| crystal | symmetry | theory | remark | result |
|---|---|---|---|---|
| MnBO3 | P-1 | ML-r²SCAN+U | - | shear modulus 77 GPa |
| amorphous Ti43Ca31Hf26 oxide | - | ML-r2SCAN meta-GGA | a learned potential made the glass | static dielectric constant 19.7 |
| amorphous Te48Co39Nb7Bi6 oxide | - | ML-r²SCAN with HSE06's shift | a learned potential made the glass; this method failed a lab check | predicted Tauc gap 3.61 eV |
| O4 Pd1 Sb1 | P21/c | ML-HSE06 hybrid DFT | - | electronic permittivity 7.00 |